Surrogate-model predictions

monoclinic HfO2 (space group P21/c), nearest-neighbor pair of Ta substituting for Hf and Na on the Hf site | estimated HSE06 | binding energy for Na_Hf(-1) + Ta_Hf(+1) → Na_Hf–Ta_Hf(0): 0.4 eV
theta-Al2O3, C_Al-Co_i pair | surrogate HSE06 (remark: shallow levels aren't counted) | ε(-1/-2) above the valence band maximum: 5.91 eV
3C-SiC, Ge_Si-Lu_Si pair | ML-predicted HSE06 | complex binding energy with E_F at the valence band's top: -0.05 eV
diamond cubic Si (space group Fd-3m), Ag substituting for Si as a nearest neighbour of Ag occupying one Si site | estimated HSE06 (remark: shallow levels aren't counted) | CBM-referenced depth of ε(0/-1): 0.46 eV